# ML estimates for real and hypothetical materials (not first-principles results)

[ML-r²SCAN with HSE06 band edges] ZnBeO2 [P41212], H-on-O substitution (remark: further charges may be stable): (0/+) thermodynamic transition level above the valence band edge = 3.89 eV
[ML-r²SCAN with HSE06 band edges] ZnGeAs2 [I-42d], Tm on Zn's site (remark: further charges may be stable; 4f levels left out): (0/+) thermodynamic transition level above the valence band edge = 1.03 eV